two-layer NiLu$_{2}$Te$_{4}$ slab
functional: ML-r2SCAN+rVV10
remark: this method failed a lab check
separation work: 0.33 J/m^2

amorphous Sb oxynitride with 37% N
functional: ML-DFT-HSE06
remark: a learned potential made the glass
estimated energy gap including band tails: 2.5 eV

KGa$_{2}$Ge (space group P4/nmm)
functional: ML-PBEsol with spin–orbit coupling
intrinsic resistivity at 300 K: 37 μΩ cm

BaCu$_{2}$BiSb (space group P-3m1)
functional: ML-r2SCAN+rVV10
compression modulus: 59 GPa